## triclinic Mg₂₇Be₆In₂S₃₅ (space group P1, No. 1)
ML-HSEsol results
enthalpy of formation: -1.41 eV atom⁻¹

## Pm-3m ScPt(111) on F-43m BAs(111)A, fit 3
ML-r2SCAN+rVV10 with HSE06 band edges results
remark: this method failed a lab check
Schottky barrier height for electrons: 1.28 eV